Learned estimates of DFT results for real and hypothetical materials

ML-DFT (r2SCAN) predicts that Al<sub>3</sub>Ni<sub>7</sub>Sn<sub>9</sub> in P6<sub>3</sub>/mmc has a max. atomic moment of 0.233 μB.

ML-r²SCAN+U+rVV10 predicts that O<sub>6</sub>OsTe<sub>2</sub> in P4<sub>2</sub>/mnm has a max. atomic moment of 0.97 μB.